# A fitted model's guesses for possibly hypothetical materials (not simulated directly)

We ran ML-hybrid DFT (HSE06) on amorphous Al61As34Sc5 oxynitride with 12% N (remark: a learned potential made the glass) and found that its estimated band gap (tail states included) is 4.19 eV. When a Cu interstitial defect (Cu$_{\mathrm{i}}$) in GaTe (C2/m, No. 12) is calculated with an ML model of the study of a defect (r2SCAN+rVV10, against HSE06's band edges) (remark: further charges may be stable), the ΔE$_{f}$ of the defect at midgap under optimal growth conditions for its formation is 1.27 eV. When the V$_{5}$GeLa$_{2}$ (110) surface (I4/mcm, No. 140) is calculated with ML-DFT (PBEsol), the work function Φ is 2.78 eV. When HfTaTc$_{2}$ (Fm$\bar{3}$m, No. 225) is calculated with ML-DFT (r2SCAN), the shear modulus G is 108 GPa. When Ca3ZnS4 (P-43m) is calculated with ML-DFT (r2SCAN), the r2SCAN electronic dielectric constant is 3.83. We ran ML-DFT (r2SCAN) on BiInF6 (P6422) (remark: without LO-TO splitting) and found that its ω$_{max}$(Γ) is 541 cm⁻¹. We ran ML-r2SCAN with HSE06 band edges on Ge replacing As (GeAs) in RhSbAs (P2$_{1}$/c, No. 14) (in the growth that favours it most) (remark: further charges may be stable) and found that its ΔH$_{f}$ (E$_{F}$ = E$_{VBM}$ + E$_{g}$/2) is 0.34 eV. When the Fe$_{5}$Rh$_{6}$As$_{6}$ (110) surface (Im$\bar{3}$m, No. 229) is calculated with ML-DFT (r2SCAN), the CO adsorption energy (r2SCAN) is -1.87 eV. We ran an ML model of the study of a defect (r2SCAN+rVV10, against HSE06's band edges) on a Li interstitial defect (Li$_{\mathrm{i}}$) in Sr$_{3}$Al$_{2}$N$_{4}$ (Pnna, No. 52) (remark: further charges may be stable) and found that its ΔE$_{f}$ of the defect at midgap under optimal growth conditions for its formation is 0.83 eV. We ran ML-DFT (r2SCAN) on the (210) surface of NiSn (P213) and found that its work function Φ is 4.45 eV. We ran ML-r2SCAN+rVV10 on Pt$_{3}$Sn(111) deposited on TaN(11$\bar{2}$0) (ε-TaN type) (remark: this method failed a lab check) and found that its work of interfacial separation per unit area is 1.94 J/m^2. When the PdGa/diamond(100) metal-semiconductor junction is calculated with ML-DFT (r2SCAN), the interfacial energy is 4.51 J/m^2. We ran ML-DFT (r2SCAN) on Li$_{3}$Pd$_{3}$Be$_{2}$ (P4mm, No. 99) and found that its shear modulus G is 36.8 GPa. When LaAl$_{2}$Fe$_{7}$SiB$_{2}$ (R$\bar{3}$m, No. 166) is calculated with ML-DFT (r2SCAN) (remark: without LO-TO splitting), the ω$_{max}$(Γ) is 625 cm⁻¹. When the InAs/In$_{0.4375}$Ga$_{0.5625}$As heterojunction on InP(110) is calculated with ML-HSE06 + SOC (remark: this method failed a lab check), the E$_{v}$(InAs) - E$_{v}$(In$_{0.4375}$Ga$_{0.5625}$As) is 0.18 eV. We ran ML-r2SCAN+U on Mn$_{6}$NbVCl$_{8}$O$_{8}$ (P$\bar{1}$, No. 2) (remark: without LO-TO splitting) and found that its ω$_{max}$(Γ) is 795 cm⁻¹. We ran ML-r2SCAN+rVV10 with HSE06 band edges on the Ir(110)–monolayer MoSi$_{2}$N$_{4}$ interface (remark: this method failed a lab check) and found that its Φ$_{Bn}$ is 0.28 eV. When the (010) surface of BiNbO4 (Pnna) is calculated with an ML model of the study of adsorption in HSE06+D4 (starting from r2SCAN's structures), the adsorption energy ΔE_H calculated with HSE06+D4 is 0.37 eV. We ran ML-r2SCAN+rVV10 on KCdSbTe$_{3}$ (P2$_{1}$/m, No. 11) and found that its shear modulus G is 12.6 GPa. When a H interstitial defect (H$_{\mathrm{i}}$) in MgZn$_{3}$S$_{4}$ (Pmn2$_{1}$, No. 31) (in the growth that favours it most) is calculated with ML-r2SCAN with HSE06 band edges (remark: further charges may be stable), the ΔH$_{f}$ (E$_{F}$ = E$_{VBM}$ + E$_{g}$/2) is 2.00 eV. We ran ML-DFT (r2SCAN) on Sc16Co4As2Ru5 (Pmm2) and found that its ħω_p is 1.40 eV. We ran ML-BEEF-vdW, on RPBE's structures on the Zr$_{3}$TaFe$_{3}$Co$_{8}$Ni$_{5}$ (0001) surface (R3m, No. 160) and found that its adsorption energy ΔE_O calculated with the BEEF-vdW functional is -1.45 eV. We ran ML-DFT (r2SCAN) on GdScBe$_{4}$ (I4$_{1}$/amd, No. 141) and found that its estimated energy gap is 0.00 eV. When Gd replacing Ca (GdCa) in Ca$_{3}$WO$_{6}$ (R$\bar{3}$, No. 148) (in the growth that favours it most) is calculated with ML-r2SCAN with HSE06 band edges (remark: further charges may be stable), the ΔH$_{f}$ (E$_{F}$ = E$_{VBM}$ + E$_{g}$/2) is -1.19 eV.